Compound	Space group	Case	Theory	Remark	Result
Li2MgGeO4 (lithium magnesium germanate)	I-4	(100) surface plane	an ML model of the study of adsorption in HSE06 (starting from r2SCAN's structures)	-	adsorption energy of H by HSE06 -0.1 eV
CeLaN2	R-3m	-	ML-hybrid DFT (HSE06)	-	formation energy -1.5 eV/atom
YAgSeS(0001) surface	R-3m	from the bulk band edges	ML-hybrid DFT (HSE06)	-	ionization potential 5.8 eV
InTi5S8	C2/m	-	ML-DFT (r2SCAN)	-	plasma frequency 1.6 eV
Pd2CuPt	Cmcm	(130) surface	ML-DFT (r2SCAN)	-	surface energy 1.7 J/m2
C7H5BrN2	P21/c	-	ML-r2SCAN+rVV10	-	hole mass 5 m_e
CaPd4Ge2	P42/mnm	(101) surface	ML-DFT (r2SCAN)	-	work function 3.7 eV
a-Ho0.8Zn0.2O1.54N0.17–GaN interface	-	-	ML-r2SCAN with hybrid band edges	a learned potential made the glass; this method failed a lab check; 4f levels left out	electron barrier 1.2 eV
DyCoB(100) surface	P4/nmm	-	ML-DFT (r2SCAN)	-	surface energy 1.9 J/m2
Cs3RbAl2Tl2F12(100) surface	P-43m	-	ML-DFT (r2SCAN)	-	surface energy 0.3 J/m2
Cd2ZnSe2S	Cmc21	Co substituting for Zn	ML-r2SCAN+rVV10 with HSE06 band edges	further charges may be stable	transition level above valence band (+1/0) 0.2 eV
InSe(0001) (P-6m2) covered by TiAlN2(001) [rock salt (100)]	-	-	ML-r2SCAN+rVV10	this method failed a lab check	work of separation 0.9 J/m²
SrLi4S4	P-3m1	neutral Li-site vacancy, in the lithium-rich limit	ML-DFT (r2SCAN)	-	formation energy 3.3 eV
Na2NiB5H13	I4/mmm	Gd substituting for Na	ML-hybrid DFT (HSE06)	further charges may be stable; 4f levels left out	transition level above valence band (+1/0) 2.8 eV
NiZr2O5	C2/c	Ni and Zr on each other's sites, charge: 0	ML-DFT (r2SCAN)	-	energy to exchange two nearby atoms 1.5 eV
Be2AlCo3Ag13Au2	P-3m1	-	ML-DFT (r2SCAN)	-	plasma frequency 4.8 eV
K2BaPaS4	P2/m	-	ML-r2SCAN+rVV10	-	electron effective mass 4 m_e
C8H12FN7O3	P-1	-	ML-hybrid DFT (HSE06)	-	estimated band gap 4.3 eV
Hf0.42Zr0.3Al0.28O0.223N1.091 glass	-	-	ML-r2SCAN with HSE06's shift	a learned potential made the glass; this method failed a lab check	estimated Tauc gap 2.9 eV
β-AlIn0.5Ga0.5O3/β-Al0.75In0.5Ga0.75O3 on β-In0.25Ga1.75O3(001)	-	-	an ML model of a dielectric-dependent hybrid with spin–orbit coupling	this method failed a lab check	electron barrier from the first layer into the second -0.1 eV
Pd5Zn3	Pbam	neutral Pd vacancy, Pd-rich	ML-DFT (r2SCAN)	-	formation energy 1.2 eV
BaY2S4	Pnma	native Y interstitial	ML-hybrid DFT (HSE06)	further charges may be stable	transition level above valence band (+1/0) 2.6 eV
(TiO2)0.65(SiO2)0.35 glass	-	-	ML-r2SCAN+rVV10	a learned potential made the glass	density 3.2 g/cm³
CrPdAu6	P4/mmm	-	ML-DFT (r2SCAN)	-	formation energy -0.1 eV/atom